Properties predicted by machine learning for materials that may not exist (not first-principles results).

Compound; Theory; Remark; n-type SBH [eV]
monolayer SnS on NbS2; ML-r2SCAN+rVV10 with HSE06 band edges; this method failed a lab check; 1.88
Bi (0001)/1L GaS; ML-r2SCAN+rVV10 with HSE06 band edges; this method failed a lab check; 0.48